# Properties predicted by machine learning for possibly hypothetical materials (not first-principles results)

ML-DFT (r2SCAN) gives Fe3NiRh12 (space group P4/mmm, tetragonal) a ρ_0 × λ of 9 ×10⁻¹⁶ Ω m².
ML-DFT (r2SCAN) predicts that Y3Mg2Ir2PdZn (space group Amm2, orthorhombic) has a ρ_0 × λ of 19 ×10⁻¹⁶ Ω m².